Q: What does ML-HSE06 hybrid DFT give for Lu2Zn3Cd8Te10S4 (C2)?
A: The predicted band gap E_g is 1.94 eV.

Task: estimate the ML-HSE06 hybrid DFT result for La₂Dy₄Hf₁₂Al₂Rh₇ (P6̄m2) (remark: 4f levels left out).
Answer: predicted band gap E_g 0.00 eV

Task: estimate the ML-HSE06 hybrid DFT result for CoGa₂Te₄ (I4̄).
Answer: predicted band gap E_g 1.65 eV

Task: estimate the ML-HSE06 hybrid DFT result for Tl3NpF7 (Cm).
Answer: predicted band gap E_g 3.80 eV

Task: estimate the ML model of an optimally tuned hybrid with spin-orbit coupling result for US₂Cl₂ (C2/m).
Answer: predicted band gap E_g 3.05 eV

Task: estimate the ML-HSE06 hybrid DFT result for TiO(NO3)2 (Imm2).
Answer: predicted band gap E_g 3.96 eV

Task: estimate the ML-HSE06 hybrid DFT result for EuIn₁₆Ga₁₈SiAs₃₆ (Pm).
Answer: predicted band gap E_g 0.26 eV

Q: What does ML-HSE06 hybrid DFT give for Ti2VTe6 (C2/m)?
A: The predicted band gap E_g is 0.00 eV.